{"compound": "LaTa4Mn2GaO12", "space_group": "P-1", "method": "ML-r2SCAN+U shifted to the HSE06 gap", "birefringence at 589 nm": 0.35}
{"compound": "Cs3RbNa2Ce2F12", "space_group": "I4/mmm", "method": "ML-r2SCAN shifted to the HSE06 gap", "absorption coefficient at 589 nm from direct transitions [per μm]": 0.0}
{"compound": "Y2CuNiGe2Pt5", "space_group": "P1", "method": "ML-r²SCAN", "ρ_0λ product [×10⁻¹⁶ Ω m²]": 19.5}
{"compound": "Co6Ir", "space_group": "C2/c", "method": "ML-r²SCAN", "product of resistivity and electron mean free path along the least favourable axis [×10⁻¹⁶ Ω m²]": 10.2}
{"compound": "SrPd2GaAl2", "space_group": "Cmcm", "method": "ML-r²SCAN", "real part of the dielectric function at 633 nm": -2.1}
{"compound": "MgGa4Sn", "space_group": "C2/m", "method": "ML-r²SCAN", "small-sphere absorption in water over the 700–1350 nm range [μm²/μm³]": 1.52}
{"compound": "Ba5As2O8", "space_group": "I4/mmm", "method": "ML-r²SCAN", "wavenumber of the highest-lying longitudinal polar phonon [cm^-1]": 736}
{"compound": "K2Na4Si12O27", "space_group": "P63", "method": "ML-r²SCAN", "vibrational Helmholtz free energy at 1000 K [meV atom⁻¹]": -150}